trigonal Ta-Zr-Sc compound TaZrSc<sub>6</sub> (P-3m1, No. 164) was studied in ML-r²SCAN, where its shear modulus G equals 35 GPa.
Within ML-r²SCAN, orthorhombic Ca-Co-Sn compound CaCo<sub>2</sub>Sn<sub>3</sub> (Cmmm, No. 65) is found to have a shear modulus G of 43 GPa.
Within ML-r2SCAN+U+rVV10, monoclinic potassium sodium bismuth oxide K<sub>2</sub>NaBiO<sub>4</sub> (P2/c, No. 13) is found to have a shear modulus G of 38 GPa.
trigonal Mg-Ru-Al compound Mg<sub>2</sub>RuAl<sub>3</sub> (P31m, No. 157) was studied in ML-r²SCAN, where its shear modulus G equals 55 GPa.
tetragonal Zr-Ni-Ga compound ZrNi<sub>2</sub>Ga<sub>5</sub> (I4/mmm, No. 139) was studied in ML-r²SCAN, where its shear modulus G equals 72 GPa.
Within ML-r²SCAN, orthorhombic Tb-Ru-Ag compound TbRuAg (Pnma, No. 62) is found to have a shear modulus G of 34 GPa.
Within ML-r²SCAN, tetragonal Ca-Mg-Rh compound Ca<sub>3</sub>Mg<sub>4</sub>Rh<sub>4</sub> (P4<sub>2</sub>/mnm, No. 136) is found to have a shear modulus G of 29 GPa.
Within ML-r2SCAN+rVV10, Ga16Si7GeC20 (Fd-3m) is found to have a shear modulus G of 152 GPa.
monoclinic sodium strontium bismuth selenide NaSrBiSe<sub>3</sub> (C2/m, No. 12) was studied in ML-r²SCAN, where its shear modulus G equals 24 GPa.
Within ML-r²SCAN, trigonal ZrNbV<sub>3</sub>ZnRu<sub>6</sub> (P-3m1, No. 164) is found to have a shear modulus G of 100 GPa.
hexagonal BaZnIn<sub>2</sub>Se<sub>2</sub>O<sub>2</sub> (P6<sub>3</sub>/m, No. 176) was studied in ML-r2SCAN+rVV10, where its shear modulus G equals 22 GPa.
Within ML-r²SCAN, monoclinic Ba<sub>2</sub>Mg<sub>14</sub>Ti<sub>7</sub>W<sub>7</sub>O<sub>48</sub> (P2<sub>1</sub>/c, No. 14) is found to have a shear modulus G of 83 GPa.
Within ML-r²SCAN, CuW2Rh3 (Cmmm) is found to have a shear modulus G of 130 GPa.
MgTm2S4 (I41/a) was studied in ML-r2SCAN+U, where its shear modulus G equals 30 GPa.
UGa2C (P4/mmm) was studied in ML-r²SCAN, where its shear modulus G equals 80 GPa.
monoclinic calcium magnesium molybdenum nitride CaMgMo<sub>2</sub>N<sub>4</sub> (P2<sub>1</sub>/m, No. 11) was studied in ML-r²SCAN, where its shear modulus G equals 150 GPa.